Machine-learning estimates (not calculations)

| Formula | Symmetry | System | Method | Remark | (+/0) charge transition level above the VBM [eV] |
|---|---|---|---|---|---|
| Bi2Ca4O9 | P-3c1 | O vacancy | ML-r2SCAN with HSE06 band edges | further charges may be stable | 1.76 |
| CaAl2O4 | P21/m | F on O's site | ML-r2SCAN with HSE06 band edges | further charges may be stable | 6.14 |
| scandium orthoaluminate | Pnma | substitutional Mn on the Sc site | ML-r2SCAN with HSE06 band edges | further charges may be stable | 2.21 |
| CuCdAlTe3 (copper cadmium aluminum telluride) | Cm | substitutional Cr on the Cu site | ML-HSE06 hybrid DFT | further charges may be stable | 0.36 |
| BeSnP2 (beryllium tin phosphide) | I-42d | vacancy on the P sublattice | ML-HSE06 hybrid DFT | further charges may be stable | 0.69 |
| magnesium chromate(VI) | C2/m | vacancy on the O sublattice | ML-HSE06 hybrid DFT | further charges may be stable | 3.19 |
| Y3O4Br | Cmcm | substitutional Rh on the O site | ML-HSE06 hybrid DFT | further charges may be stable | 2.76 |
| Ca3VN3 (calcium vanadium nitride) | Cmcm | substitutional C on the N site | ML-r2SCAN with HSE06 band edges | further charges may be stable | 0.18 |